BaEu$_{2}$NiO$_{5}$ [Immm] / ML-r²SCAN+U / visible light transmission (VLT) through a 10 nm film 91 %
Y$_{8}$Cu$_{4}$PdRh$_{3}$ [Fm-3m] / ML-r2SCAN / reflectance at 550 nm 43.5 %
Sb5O8 [P63mc] / ML-r2SCAN / DOS at the Fermi level 0.205 per eV per atom
Ag$_{2}$MgTiSe$_{4}$ [I-42m] / ML-r2SCAN / valence-band Fröhlich constant 0.89
VLaSeS [R3m] / ML-r²SCAN+rVV10 / solar absorptivity of the opaque material 66.1 %
B$_{4}$SiO$_{8}$ [C2/m] / ML-r²SCAN shifted to the HSE06 gap / Abbe's number 103
BaCo$_{2}$(PO$_{4}$)$_{2}$ [P2$_{1}$/c] / ML-r²SCAN+U / c$_{V}$(298 K) 0.502 J/(g K)
Li2Zn3S4 [P2/c] / ML-r²SCAN+rVV10 / energy offset of the second conduction band from the first 0.44 eV
La2Mg6Ga4Sb3As7 [P21/m] / ML-r²SCAN+rVV10 and r²SCAN / polaron binding energy for electrons 15 meV
Sr$_{4}$CoRe$_{2}$O$_{12}$ [R-3m], calculated at 300 K / ML-r²SCAN+U / frequency at 50% cumulative lattice thermal conductivity 71.2 1/cm
Ca$_{2}$Pt$_{7}$O$_{18}$ [P-1] / ML-r2SCAN / C$_{11}$ 241 GPa
CuBeCr4Se4S4 [F-43m] / ML-r2SCAN / Debye temperature Θ$_{D}$ based on the mean phonon frequency ⟨ω⟩ 437 K
lithium fluoride (100) (Fm-3m)/AlInN$_{2}$(100) (Pmc2$_{1}$) [wurtzite (11-20)] heterojunction / ML-r²SCAN+rVV10 with HSE06 band edges / conduction band step from AlInN$_{2}$ to LiF 4.32 eV
DyWO4I [C2/m], at 300 K / ML-r2SCAN / κ$_{L}$ at 100 nm grain size 1.18 W/(m·K)
Al$_{3}$Zn$_{2}$In$_{2}$ [P2$_{1}$] / ML-r2SCAN / bulk resistivity times mean free path along the axis where the product is largest 12.3 ×10⁻¹⁶ Ω m²
Ga3Ni2In [P4/mmm] / ML-r2SCAN / energy of the lowest plasmon mode 14.2 eV